Al0.8125In0.1875P/Al0.9375Ga0.0625As0.0625P0.9375 heterojunction on a (001) GaAs substrate | ML-HSE06 with spin–orbit coupling (remark: this method failed a lab check) | VBM of In0.1875Al0.8125P relative to Al0.9375Ga0.0625As0.0625P0.9375: -0.02 eV
ZnS0.8125Te0.1875/InSb on In0.4375Ga0.5625As(001) | ML-HSE06 with spin–orbit coupling (remark: this method failed a lab check) | VBM of ZnS0.8125Te0.1875 relative to InSb: -1.76 eV
Ge0.71875Si0.28125/Sn0.125Ge0.875 heterojunction on a (001) GaAs substrate | ML-HSE06 with spin–orbit coupling (remark: this method failed a lab check) | VBM of Si0.28125Ge0.71875 relative to Ge0.875Sn0.125: -0.47 eV
Ga0.125In0.875As/In0.1875Al0.8125As0.5Sb0.5 heterojunction on a (110) InAs0.0625P0.9375 substrate | ML-HSE06 with spin–orbit coupling (remark: this method failed a lab check) | VBM of In0.875Ga0.125As relative to In0.1875Al0.8125As0.5Sb0.5: 0.02 eV